A fitted model's guesses for possibly hypothetical materials (not simulated directly).

Compound	Space group	Theory	Optical dielectric constant (imaginary part, 633 nm)
MgCd₅La₆	C2/c	ML-r²SCAN	19.3
Au₂AgNb₃Li	Cmcm	ML-r²SCAN	23.0
MgFeSb₃AsAu₃	P4/mmm	ML-r²SCAN	22.6
Au₃V	P4/mmm	ML-r²SCAN	22.5
Pt₃Fe₅	Cmmm	ML-r²SCAN	23.3
Ba2Sr8LaZn12Pd16	P31m	ML-r²SCAN	11.5
ScPtP	P-6m2	ML-r²SCAN	12.8
Sc3Pd13PbAu12	P4/nmm	ML-r²SCAN	20.2
Mg₂PdSr	R-3m	ML-r²SCAN	6.1
CuRh₄Nb₃	R-3m	ML-r²SCAN	31.4
Ca₂Ge₇Al₁₂	P-3	ML-r²SCAN	33.0
CoFe₉TaY	Fmmm	ML-r²SCAN	25.6
Cr₂Ni₁₃Ge₄Au₃	I4mm	ML-r²SCAN	20.9
Ga₂Cu₄Y₂La	C2/m	ML-r²SCAN	13.8
Co₂ZnRb₂K	Pmm2	ML-r²SCAN	9.1
TlPdMg₂	P4/mmm	ML-r²SCAN	11.8
SnMg₃Sc	Pnma	ML-r²SCAN	24.3
Zn5NiIn2	I-42d	ML-r²SCAN	31.3
Al₂Co₂P	P-3m1	ML-r²SCAN	12.3
Ni₁₀Fe₈InY₂Ca	P4/mmm	ML-r²SCAN	22.0
AlScBaSi₂	P1	ML-r²SCAN	16.0
Zn₂RhMn	Fm-3m	ML-r²SCAN	20.1
VHfP₄	C2/m	ML-r²SCAN	18.0
BaZr₂	Pnma	ML-r²SCAN	20.5